Predictions of a model fitted to DFT

formula & symmetry & functional & result \\
\hline
Ca₄PdSi₃Sr₂ & P4̄m2 & ML-r²SCAN & interband ε2 (3 eV) 10.4 \\
Hf2NiMg & Cm & ML-r²SCAN & plasmonic quality −ε1/ε2 at 633 nm 0.07 \\